| Formula | Symmetry | Case | Theory | Remark | Result |
|---|---|---|---|---|---|
| Hg3Rb4F10 | I4/mmm, #139 | (001) surface | ML-r²SCAN | - | γ_surf 0.22 J/m^2 |
| In2RhSc | Cmcm, #63 | - | ML-r²SCAN | - | shear modulus 28.8 GPa |
| film of Cu (111) on BaWO4 (101) | - | - | ML-r²SCAN+rVV10 | this method failed a lab check | ideal work of separation 0.48 J/m^2 |
| C3H6ClTe3S2 | C2/c, #15 | - | ML-r²SCAN+rVV10 | - | me* 0.88 m0 |
| PbSrSe3 | C2/c, #15 | - | an ML model of an optimally tuned hybrid with spin-orbit coupling | - | estimated electronic band gap 1.08 eV |
| In0.5625Al0.0625Ga0.375As/In0.3125Al0.6875As0.9375P0.0625, (001) orientation, at the in-plane lattice constant of InP | - | - | ML-HSE06 + spin-orbit coupling | this method failed a lab check | valence band lineup (In0.5625Al0.0625Ga0.375As measured from In0.3125Al0.6875As0.9375P0.0625) 0.27 eV |
| LiHSO4 (lithium hydrogen sulfate) | P2_1/c, #14 | - | ML-HSE | - | estimated electronic band gap 8.22 eV |
| Ag3In/Si (111) interface | - | - | ML-r²SCAN with HSE06 band edges | this method failed a lab check | electron barrier height 0.72 eV |